Note: every value here is a machine-learned estimate of the named method's result; none was calculated or measured. Some random noise has been added.

The ML-DFT (r2SCAN) functional places the work of separation (relaxed, with the impurity staying on whichever surface gives the lower energy) for the V (110)/TeO2 (101) (paratellurite structure) interface after the addition of F at a dose of 3.5e14 cm^-2 (remark: not checked against measurements) at 4.15 J m⁻².
Next is a layer of K (110) on a substrate of B-ended Ta2B (001) (CuAl2 structure) with 1.29 ML of F sandwiched between them (remark: this method has passed no lab check, and failed one on pairs that react), where ML-r2SCAN+rVV10 puts the relaxed interfacial work of separation at about 0.5 J m⁻².
The table lists the ML-DFT (r2SCAN) interfacial work of separation (both surfaces relaxed, impurity retained by the one that binds it more strongly) for TiN (001) on RuSi (110) (caesium chloride structure) with 0.38 ML of Cl trapped beneath the film (remark: not checked against measurements) as 0.7 J m⁻².
This section concerns a film of Ir (001) on Ta2O5 (110) (B-type pentoxide structure) with C at 0.90 monolayer coverage at the interface (remark: this method failed a lab check: a work of adhesion's change between two substrates), whose relaxed work of separation (cost per unit area of detaching the film, with the impurity on the more favourable face) in ML-r2SCAN+rVV10 is about 1.11 J m⁻².
The ML-DFT (r2SCAN) prediction for the relaxed separation energy per unit area of Ru (0001)/MoO2 (100) (tugarinovite structure) with a sheet density of 1.1e15 F atoms per cm² between film and substrate (remark: not checked against measurements) is about 0.9 J m⁻².
When the Ag (111)/TiSi2 (111) (C49 structure) interface with 11.7 H atoms per square nanometre (remark: this method has passed no lab check, and failed one on pairs that react) is treated with ML-r2SCAN+rVV10, the relaxed separation work (lower of the values for leaving the impurity on the film or on the substrate) is about 1.1 J m⁻².
Method: ML-DFT (r2SCAN); property: interfacial work of separation; structure: the Cu (001)/Ta-ended TaB2 (0001) (aluminium diboride structure) stack with S impurities at 7.6e14 cm⁻² between the layers (remark: not checked against measurements); value: about 0.86 J m⁻².
We report the ML-DFT (r2SCAN) impurity-modified work of separation for the Sn (100)-on-AlF3 (11-20) (rhombohedral trifluoride structure) interface carrying Cr at a dose of 8.7e14 cm^-2 (remark: not checked against measurements) as 0.4 J m⁻².
The table lists the ML-DFT (r2SCAN) relaxed adhesion energy (work per area to split the interface, minimized over which surface keeps the impurity) for a layer of Cr (110) on a substrate of HfO2 (-111) (baddeleyite structure) with S at 1/3 monolayer coverage sandwiched between them (remark: not checked against measurements) as 0.4 J m⁻².
Q: What is the ML-r2SCAN+rVV10 work of separation (relaxed separated slabs minus the joined interface, per unit area, with the impurity on its preferred side) for Tl (0001) on LiTaO3 (10-10) (lithium niobate structure) with O at a dose of 1.1e15 cm^-2 trapped beneath the film (remark: this method failed a lab check: a work of adhesion's change between two substrates)? A: about 0.4 J m⁻².
Applied to K (110) bonded to TaN-ended TaN (10-11) (tungsten carbide structure) with an amount of Mg equivalent to 2/3 ML in between (remark: not checked against measurements), ML-DFT (r2SCAN) gives the work of adhesion (energy per area to part the interface into relaxed surfaces, leaving the impurity where the energy is lower) as 0.56 J m⁻².
With the ML-r2SCAN+rVV10 functional, the work of separation for Ni (001) deposited over P at a dose of 1.1e15 cm^-2 on LiTaO3 (11-20) (lithium niobate structure) (remark: this method failed a lab check: a work of adhesion's change between two substrates) works out to about 1.1 J m⁻².
Evaluating the interfacial work of separation (both surfaces relaxed, impurity retained by the one that binds it more strongly) for Ga2O3 (010) (β-gallia structure) coated with Ni (001), with 0.45 ML of F at the boundary (remark: not checked against measurements) with ML-DFT (r2SCAN) gives about 1.0 J m⁻².
